Estimates, from a fitted model

ML-estimated enthalpy of formation from the elements [eV atom⁻¹]
RbGa$_2$Br$_7$ (No. 14) -1.29
Rb$_3$Ga$_2$Cl$_3$O$_6$F$_{12}$ -1.70
KHoO2 -3.10
INi -0.23
MgTa$_7$VO$_{15}$ -2.83
Te2O3 -1.04
Te$_{0.019}$Mo$_{0.929}$Al$_{0.954}$Si$_{1.098}$ -0.43
OsF4 -1.68
Sc$_2$InWN$_5$O$_{20}$ -1.21
Ce$_{15}$Ta$_3$Pd$_{11}$ -0.60
Mn$_3$C$_2$ -0.11
Ti$_{2.63}$Sn$_{1.37}$ -0.44
ZrSb -0.90
AgP -0.02
ZnNi$_5$ -0.13
Pb$_{1.61}$Bi$_{0.39}$H 0.07
CsSeO$_4$ -1.19
Er$_2$Sn$_3$O$_9$ -2.73
H$_2$Si$_2$O$_5$ -2.42
Ca2GaIn4F19 -3.10
NaAsH$_2$ -0.18
YFe -0.05
WS1.6Se0.4 -0.86
Cs$_2$Cd$_3$S$_3$O$_{10}$ -1.66
Na$_2$YAgCl$_6$ -2.02
Sc$_{0.3}$Pt$_{0.7}$ -1.08
RbHgBr3 -1.19
MgH4(IS)2 -0.55
RbClO2F2 -1.09
TiAs$_2$ -0.71
Sm$_3$Fe$_5$O$_{12}$ -2.56
Te$_{0.56}$Se$_{0.44}$ -0.02